# Approximate values from a learned model

Calculations on MgZr3N [No. 164] with ML-r²SCAN yield a B_0 of 103 GPa. Calculations on TaFeSi3Ni24Ge3 [No. 229] with ML-r²SCAN yield a B_0 of 227 GPa. Calculations on Zr15Sn6As4C10 [No. 3] with ML-GGA-PBEsol yield a B_0 of 129 GPa. With ML-r²SCAN, we obtain for CaAl4Sb2Se2O8 [No. 161] a B_0 of 53 GPa. With ML-r²SCAN+rVV10, we obtain for RbNa2As [No. 59] a B_0 of 16.7 GPa. With ML-r²SCAN, we obtain for Ce3Nb2In4Ga9Cu5 [I4mm] a B_0 of 91 GPa. With ML-r²SCAN, we obtain for ordered Rb0.5Li0.5Ba0.5Ca0.5Br4 [No. 25] a B_0 of 15.2 GPa. Calculations on In5Ag3Pd4Au2 [P-3m1] with ML-r²SCAN yield a B_0 of 115 GPa. Calculations on Ba4Pb2C [No. 141] with ML-r²SCAN yield a B_0 of 25.6 GPa. With ML-r²SCAN, we obtain for B3ThO6Cl [No. 2] a B_0 of 66 GPa. With ML-r²SCAN, we obtain for SrFe2Sb2Pd3W [No. 129] a B_0 of 104 GPa. With ML-r²SCAN, we obtain for Th5N4H8 [C2/m] a B_0 of 109 GPa. Calculations on CaZnTeSe [No. 146] with ML-r²SCAN+rVV10 yield a B_0 of 37.0 GPa. With ML-r²SCAN, we obtain for K2BO2(OH) [Pnma] a B_0 of 37.6 GPa. Calculations on WAs2S4 [No. 156] with ML-r²SCAN+rVV10 yield a B_0 of 34.7 GPa. With ML-r²SCAN+rVV10, we obtain for (Ti2H7OCl4)(Ti2Cl3) [No. 15] a B_0 of 20.7 GPa.